Formula, Symmetry, System, Functional, Remark, Result
amorphous As6Sb79S15, -, -, ML-r2SCAN+rVV10, a learned potential made the glass, energy of formation 0.06 eV atom⁻¹
amorphous Fe93Ta7, -, -, ML-r2SCAN, a learned potential made the glass, energy of formation 0.13 eV atom⁻¹
barium holmium oxide BaHo₂O₄, #62, -, ML-r2SCAN+rVV10, -, shear modulus 70 GPa
Cu₂NiMn₃P₆O₂₄, #1, -, ML-r2SCAN+U, -, hole mass 6.5 m_0
aluminum chromium telluride Al₄Cr₃Te₁₀, #160, -, ML-r2SCAN+rVV10, -, ΔH_f -0.45 eV atom⁻¹
rubidium mercury bromide RbHg₂Br₅, #140, "pair of Rb_Hg and Hg_Rb antisite defects, charge: 0", ML-r2SCAN+rVV10, -, antisite pair formation energy (nearby sites) 1.37 eV
amorphous Hf25As31Se44, -, -, ML-r2SCAN, a learned potential made the glass, ε(0) 16.9
Pt₂Ga₃–AlGaSb₂(001) interface, -, -, ML-r2SCAN with HSE06 band edges, this method failed a lab check, n-SBH 0.50 eV
Co7NiPd2Pt6, Pm, -, ML-r2SCAN, -, ΔH_f -0.10 eV atom⁻¹
Cd₄TeSe₃, #160, -, ML-G0W0 with spin-orbit coupling, -, predicted energy gap 0.95 eV
BaCa2BiC3, P3121, -, an ML model of an optimally tuned hybrid with spin-orbit coupling, -, predicted energy gap 0.90 eV
Al₀.₆₂₅Ga₀.₃₇₅Sb/In₀.₈₇₅Al₀.₁₂₅As heterostructure on AlSb(001), -, -, ML-HSE06 + spin-orbit coupling, this method failed a lab check, E_v(first layer) - E_v(second layer) 0.29 eV
CsAsS2, Cmcm, -, ML-r2SCAN+rVV10, -, conduction-band effective mass 0.71 m_0
bilayer Hf2PTe2, -, -, ML-r2SCAN+rVV10, this method failed a lab check, interfacial work of separation 0.355 J m⁻²
NaTaO₃/SrZrO₃ heterostructure on KNbO₃(001), -, -, an ML model of a dielectric-dependent hybrid + spin-orbit coupling, this method failed a lab check, E_c(second layer) - E_c(first layer) 1.52 eV
Ba-Pd-In compound BaPd₂In₂, #147, (0001) facet, ML-r2SCAN, -, work function Φ 2.26 eV
zincblende magnesium telluride, -, selenium on the tellurium site (Se_{Te}), ML-HSE06, further charges may be stable, (0/-) acceptor level above the valence band 3.41 eV
zinc cyanamide, #122, -, ML-r2SCAN, -, static ε_r 6.8
Pb2InGaTe5, Pna21, -, ML-HSE06, -, predicted energy gap 1.36 eV
Ga-Pt compound Ga₃Pt₄, #71, -, ML-r2SCAN, -, predicted energy gap 0.00 eV
CsSiC₃, #164, -, ML-r2SCAN, -, ΔH_f -0.06 eV atom⁻¹
CoAl2O4, Fd-3m, -, "ML-HSE06, on the structure from r2SCAN+U", -, electronic contribution to the dielectric constant 3.28
SrZrO3/BaHf0.75Sn0.25O3 on AgTa0.25Sb0.75O3(001), -, -, an ML model of a dielectric-dependent hybrid + spin-orbit coupling, this method failed a lab check, E_c(second layer) - E_c(first layer) 0.37 eV
"CuPN₂(101) (I-42d) covered by LaNi₂(110) (Fd-3m), coincidence cell 2", -, -, ML-r2SCAN+rVV10 with HSE06 band edges, this method failed a lab check, n-SBH 1.79 eV
Y₃SeBr₇, #11, -, ML-r2SCAN+rVV10, -, hole mass 2.22 m_0
manganese, #213, isolated Sr impurity, ML-r2SCAN, -, impurity solution energy relative to its pure element 3.00 eV
SrScO₄, #12, -, ML-G0W0 with spin-orbit coupling, -, predicted energy gap 5.27 eV
CuMn₃Sr₃Te₃O₁₉, #1, -, ML-r2SCAN+U, -, hole mass 12.8 m_0
Pb(111)/single-layer ZrNCl junction, -, -, ML-r2SCAN+rVV10 with HSE06 band edges, this method failed a lab check, n-SBH 0.14 eV
BeHfN2, I-4m2, at 300 K, ML-r2SCAN, -, monoisotopic lattice thermal conductivity 18.9 W/m-K
K3BiO3, I-43m, -, ML-r2SCAN, -, static ε_r 6.53
Pt-Ni compound Pt₃Ni₂, #139, (101) facet, ML-r2SCAN, -, work function Φ 4.94 eV